Estimates, from a fitted model

compound | ML-estimated lattice component of the thermal conductivity [W/m·K]
As₂Cu is 2.28
CaCuSe is 2.83
Eu₀.₆₇₅Pr₀.₂₂₅Fe₄Sb₁₂ is 1.36
AlVGa₀.₁Fe₁.₉ is 19.5
Gd₅Ge₂Sn₂ is 1.99
AgIn2SbSe2 is 1.02
CuOSc is 7.5
VFe1.05P0.06Sb0.94 is 10.4
HfRe0.92Cl0.08O4 is 7.0
GeSbTe₃ is 0.75
Cu₀.₀₄Li₀.₉₆LuTe₂ is 1.23
MgTiNi₁.₉₆Pd₀.₀₄Sb₂ (F-43m, no. 216) is 3.13